ML estimates for known or invented materials (not calculations)

With ML-r2SCAN, we obtain for Mg₂Pt₅Cd₅ in C2/m a ρ(300 K) of 7.2 μΩ cm.
Calculations on HfW₂O₈ in C2/c (temperature: 300) with ML-r²SCAN+rVV10 yield an isotopically pure average lattice thermal conductivity at room temperature (r2SCAN, BTE) of 3.3 W/mK.
Calculations on the junction between Al₀.₁₈₇₅Ga₀.₈₁₂₅P₀.₅Sb₀.₅ and InP grown on GaAs(001) with ML-HSE06 with spin–orbit coupling (remark: this method failed a lab check) yield an electron barrier from Al₀.₁₈₇₅Ga₀.₈₁₂₅P₀.₅Sb₀.₅ into InP of -0.47 eV.
Calculations on R-3 ZnSnF6(01-12) on R-3m Al4C3(0001) with ML-r²SCAN+rVV10 with HSE06 band edges yield a hole barrier from ZnSnF₆ into Al₄C₃ of -5.72 eV.
With ML-r²SCAN+rVV10, we obtain for CoAl(110) on PdCoO2(01−12) (delafossite structure) (remark: this method failed a lab check) a W_sep of 2.67 J/m².
With ML-r²SCAN and r²SCAN+rVV10, we obtain for CsCuPu₂S₄ in Cmcm a high-frequency dielectric constant ε∞ of 7.24.
With ML-r2SCAN, we obtain for a neutral vacancy on the aluminum sublattice in Ga₂AlPSe₃ in Cm (aluminum chemical potential at its upper limit) a formation energy of 3.55 eV.
Calculations on the (103) surface of Fr4Ba3CuBi4 in P4/nmm with ML-r²SCAN+rVV10 yield a surface energy σ of 0.36 J/m².